Estimated by a model fitted to DFT

[ML-estimated r2SCAN] ZnSe in F-43m, As_Zn bound to a nearest-neighbour Zn vacancy in the -1 charge state, zinc-blende: migration barrier = 1.78 eV
[estimated HSE06] β-Si3N4, B-on-Si substitution and interstitial Li on neighbouring sites: complex binding energy for total charge -2 = -0.12 eV
[ML-HSE06] C in Fd-3m, nearest-neighbour configuration of Si occupying one C site and substitutional In on the C site: binding energy, neutral complex from neutral partners = -1.01 eV
[surrogate r2SCAN] silicon, Ni_int with charge +2: energy barrier for diffusion (excluding formation) = 0.54 eV
[estimated HSE06] SiGe, ordered as zinc blende (the real alloy is random), P on Ge's site next to interstitial Si: defect-pair binding energy for P_Ge(+1) + Si_i(0) + e⁻ → P_Ge–Si_i(0) = 0.83 eV
[surrogate r2SCAN] YOF in R-3m, arsenic migration by the interstitial mechanism, rhombohedral, charge +1: migration barrier = 1.43 eV
[surrogate HSE06] germanium, nearest-neighbour configuration of Te at a site normally held by Ge and the F interstitial: binding energy (positive if they attract) (Te_Ge(+2) + F_i(-1) → Te_Ge–F_i(+1)) = 0.79 eV
[surrogate HSE06] 2H-MoS2 in P63/mmc, substitutional Al on the Mo site immediately neighbouring C occupying one S site: complex binding energy with E_F at mid-gap = 0.37 eV